Machine-learning estimates, not calculations

orthorhombic ZrTe₅(010)/hexagonal TaSi₂(10-11) interface / ML-estimated r²SCAN+rVV10 / work per unit area to separate the interface into two free surfaces: 0.96 J/m2
P63/mmc Ho(10-11) on P63/mmc AuSn(10-11) / ML-estimated r²SCAN+rVV10 / work per unit area to separate the interface into two free surfaces: 2.96 J/m2
P63mc Ru7B3(0001) on R-3 BaSnF6(11-20) / ML-estimated r²SCAN+rVV10 (remark: this method failed a lab check: work of separation) / work per unit area to separate the interface into two free surfaces: 0.7 J/m2
hexagonal Zr₅Si₃(0001)/monoclinic NbAs₂(20-1) interface / ML-estimated r²SCAN+rVV10 / work per unit area to separate the interface into two free surfaces: 2.89 J/m2
Pm-3m KZnF3(110) on I41/amd CaCrO4(101) / ML-estimated r²SCAN+rVV10 / work per unit area to separate the interface into two free surfaces: 0.69 J/m2
cubic YSe(100)/hexagonal Ta₂AlC(0001) interface / ML-estimated r²SCAN+rVV10 / work per unit area to separate the interface into two free surfaces: 2.14 J/m2
Fm-3m Li3Sb(110) on F-43m BP(110) / ML-estimated r²SCAN+rVV10 / work per unit area to separate the interface into two free surfaces: 1.11 J/m2
tetragonal CaCrO₄(100)/tetragonal HgCdTe₂(100) [zincblende (110)] interface / ML-estimated r²SCAN+rVV10 / work per unit area to separate the interface into two free surfaces: 0.49 J/m2
tetragonal FeNi(101)/hexagonal TaSi₂(10-10) interface / ML-estimated r²SCAN+rVV10 / work per unit area to separate the interface into two free surfaces: 3.96 J/m2
Cd(0001) on TiSi(001) (FeB structure) / ML-estimated r²SCAN+rVV10 (remark: this method has passed no lab check, and failed one on pairs that react) / reversible work per unit area to separate the interface into two free surfaces: 1.58 J/m2
orthorhombic NiGe(011)/orthorhombic IrSi(011) interface / ML-estimated r²SCAN+rVV10 / work per unit area to separate the interface into two free surfaces: 3.43 J/m2
cubic ScAl₃(110)/cubic Co₂MnSn(110) interface / ML-estimated r²SCAN+rVV10 / work per unit area to separate the interface into two free surfaces: 3.3 J/m2